ML-r2SCAN+rVV10 predicts that HfS2(0001) grown on Pb2ZrTiO6(110) [perovskite (100)] (remark: this method failed a lab check) has an ideal work of separation of 0.5 J m⁻².
ML-r2SCAN+rVV10 gives YPd3(110) grown on Te(10-10) (remark: this method failed a lab check) an ideal work of separation of 2.3 J m⁻².
ML-r2SCAN+rVV10 predicts that Fm-3m LaTe(100) on I-42d CaGeN2(001) (remark: this method failed a lab check) has an ideal work of separation of 1.8 J m⁻².
ML-r2SCAN+rVV10 predicts that CoGa(110) grown on ZnRh2O4(110) (remark: this method failed a lab check) has an ideal work of separation of 2.4 J m⁻².
ML-r2SCAN+rVV10 gives P63/mmc CrSb(10-10) on I-42d CuGaS2(101) (remark: this method failed a lab check) an ideal work of separation of 1.0 J m⁻².
ML-r2SCAN+rVV10 predicts that Ti2InN(0001) grown on Ca2Ge(100) (remark: this method failed a lab check) has an ideal work of separation of 1.6 J m⁻².
ML-r2SCAN+rVV10 predicts that Cr5B3(101) grown on TaS3(10-1) (remark: this method failed a lab check) has an ideal work of separation of 2.4 J m⁻².
ML-r2SCAN+rVV10 gives NdOCl(001) grown on LaP(100) (remark: this method failed a lab check) an ideal work of separation of 0.5 J m⁻².
ML-r2SCAN+rVV10 predicts that LaMg(100) grown on K2HgO2(001) (remark: this method failed a lab check) has an ideal work of separation of 2.9 J m⁻².
ML-r2SCAN+rVV10 predicts that NaBr(100) grown on BeO(10-10) (remark: this method failed a lab check) has an ideal work of separation of 0.4 J m⁻².
ML-r2SCAN+rVV10 predicts that InGaO3(0001) grown on Cs2HgO2(101) (remark: this method failed a lab check) has an ideal work of separation of 0.3 J m⁻².
ML-r2SCAN+rVV10 predicts that PbS(110) grown on PbS(100) (remark: this method failed a lab check) has an ideal work of separation of 0.6 J m⁻².
ML-r2SCAN+rVV10 predicts that TiS2(0001) grown on PaAs(100) (remark: this method failed a lab check) has an ideal work of separation of 1.6 J m⁻².
ML-r2SCAN+rVV10 gives SnS(100) grown on Cu(111), coincidence cell 2 (remark: this method failed a lab check) an ideal work of separation of 1.1 J m⁻².
ML-r2SCAN+rVV10 predicts that C2/m NbAs2(001) on Fm-3m KI(100) (remark: this method failed a lab check) has an ideal work of separation of 0.5 J m⁻².
ML-r2SCAN+rVV10 gives Cs2PtC2(10-10) grown on CaMoO4(001) (remark: this method failed a lab check) an ideal work of separation of 0.3 J m⁻².